ML-r²SCAN+rVV10 gives Sb(0001) on BaWO4(001) (scheelite structure) (remark: this method failed a lab check) an interfacial work of separation of 0.27 J/m². ML-r²SCAN+rVV10 predicts that bilayer AsCoS3 (remark: this method failed a lab check) has a work of adhesion of 0.348 J/m². ML-r²SCAN+U predicts that MnCrO4 [Cmcm] (temperature: 300 K) has a lattice thermal conductivity without isotope scattering of 6.4 W m-1 K-1. ML-r²SCAN+rVV10 gives P-4m2 AlInP2 (001) [zincblende (100)] covered by P63/mmc BN (0001) (remark: this method failed a lab check) an interfacial work of separation of 0.35 J/m². ML-DFT-r2SCAN gives Y2O2Te (1 1 2) [I4/mmm] (from the bulk band edges) an E_vac − E_VBM of 4.08 eV. ML-DFT-r2SCAN predicts that FrCOF3 [P21/c] has a low-frequency dielectric constant of 5.07. ML-DFT-r2SCAN gives Sc2Mg4C3Se [P-1] a predicted electronic band gap of 0.11 eV. ML-r²SCAN+rVV10 with HSE06 band edges predicts that an I-4 ZnIn2Te4 (100)/Fd-3m Si (110) heterostructure has a hole barrier from the film into the substrate of -0.13 eV. ML-r²SCAN+rVV10 with HSE06 band edges gives an I-42m Cu2ZnGeS4 (001)/P-3m1 La2O2Se (0001) heterostructure a hole barrier from the film into the substrate of 0.15 eV. ML-r²SCAN+rVV10 predicts that bilayer CaHI (remark: this method failed a lab check) has a work of adhesion of 0.229 J/m². ML-DFT-PBEsol gives La2Si3Ru5 [P-4m2] a shear modulus of 60 GPa. ML-r²SCAN+rVV10 predicts that I-4 Cu2ZnSnSe4(100) on Fm-3m CdF2(110), fit 2 (remark: this method failed a lab check) has an interfacial work of separation of 0.42 J/m². ML-DFT-r2SCAN predicts that Y2Cu4InGa3 (0 1 1) [P-1] has a surface energy of 1.30 J/m². ML-r²SCAN with HSE06 band edges gives ZrZn on Ge(111) (remark: this method failed a lab check) a barrier height ΦBn of 0.48 eV. ML-DFT-HSE06 gives the (011) surface of C10H12ScN6O2PdS4 [P-1] (from the bulk band edges) an E_vac − E_VBM of 6.57 eV. ML-DFT-r2SCAN gives BaCuP [P63/mmc] a mean linear CTE at 300 K of 14.3 10⁻⁶/K. ML-DFT-r2SCAN predicts that Ni6Cu2Al [P42/mnm] has an unscreened plasma frequency of 4.13 eV. ML-DFT-r2SCAN predicts that AuSb2 deposited on ZnS (001) has an interfacial energy γ of 0.90 J/m². ML-DFT-r2SCAN predicts that Pt2PdSi (1 1 0) [Pnma] has a surface energy of 1.54 J/m². ML-r²SCAN with HSE06's shift predicts that glassy Te-Si-Ga (28 at.% Si and 22 at.% Ga, balance Te) (remark: a learned potential made the glass; this method failed a lab check) has a predicted optical band gap (Tauc) of 1.06 eV. ML-DFT-r2SCAN predicts that KTaV2O8 [Pnma] has a predicted electronic band gap of 3.17 eV. ML-r²SCAN with HSE06 band edges gives TiPdGe on 3C-SiC(110) (remark: this method failed a lab check) a barrier height ΦBn of 0.35 eV. ML-DFT-r2SCAN predicts that Sc6CoP2 [P-62m] has an unscreened plasma frequency of 2.00 eV. ML-DFT-r2SCAN predicts that Rh2Al3 [P4/m] has a predicted electronic band gap of 0.00 eV.